# Neural-network predictions for known or invented materials (not calculations)

When AuYBa2Te5 (space group Cmc2_1) is calculated with ML-HSE06, the predicted minimum vertical gap between the valence and conduction bands is 0.5 eV.
When Ru8ScY3 (space group R3m) is calculated with ML-r²SCAN, the wavelength at the reflectance minimum is 480 nm.